Rough figures, taken from calculations and perturbed at random

Crystal, Symmetry, Case, Theory, Remark, Result
quartz-type GeO2, -, Ge monovacancy with a vacancy left by a missing O atom as its nearest neighbour, approximate HSE06, the host may rearrange around v_Ge–v_O(0); v_Ge–v_O(0) may not be converged; v_Ge–v_O can rearrange into a lower defect, 0/-2 ionization level above the VBM 3.47 eV
hexagonal La2O3, P-3m1, Y at a La site beside Ge in place of one La atom, approximate HSE06, Ge_La–Y_La(-1) has rearranged away from the named sites; the host may rearrange around Ge_La–Y_La(-1); the host may rearrange around Ge_La–Y_La(-3), position of the -1/-3 level above the VBM 4.07 eV
monoclinic HfO2, P21/c, In substituting for Hf paired with a Cu interstitial, approximate HSE06, the host may rearrange around In_Hf–Cu_i(-2); the host may rearrange around In_Hf–Cu_i(-3); some electrons of In_Hf–Cu_i(-3) may be the host's own; a lower state of In_Hf–Cu_i(-3) may be missing, ε(-2/-3) − E_V 4.91 eV
B4 ZnO, -, complex of Li in place of one Zn atom and a N_O substitution, approximate HSE06, at or just beyond a band edge in HSE06, transition level above valence band (-1/-2) 2.37 eV
α-GaN, -, 1NN complex of substitutional In on the Ga site with interstitial H, approximate HSE06, -, thermodynamic charge transition level (+1/-1) from the valence band 3.06 eV
zinc-blende CdTe, -, single As atom replacing Te next to the V_Cd defect, approximate HSE06, As_Te–v_Cd(+3) can rearrange into a lower defect; As_Te–v_Cd(+2) can rearrange into a lower defect; As_Te–v_Cd can rearrange into a lower defect, +3/+2 ionization level above the VBM 0.28 eV
monoclinic ZrO2, -, Ti substituting for Zr in the first coordination shell of one N atom in place of a host O atom, approximate HSE06, -, energy of the -1/-2 transition above the valence band top 3.83 eV
4H-SiC, P63mc, nearest-neighbor pair of an O atom at an interstitial site and a B atom occupying a C site, approximate HSE06, -, thermodynamic charge transition level (+1/-1) from the valence band 1.48 eV
α-quartz SiO2, P3221, nearest-neighbour pair of substitutional C on the O site and an interstitial Li atom, approximate HSE06, -, location of ε(0/-1) above the valence band edge 5.2 eV
β-Si3N4, -, "silicon vacancy paired with an extra, interstitial hydrogen atom", approximate HSE06, the host may rearrange around v_Si–H_i(-1), position of the -1/-3 level above the VBM 2.01 eV
wurtzite AlN, P63mc, Y on Al's site next to interstitial N, approximate HSE06, -, transition level above valence band (+3/+2) 0.94 eV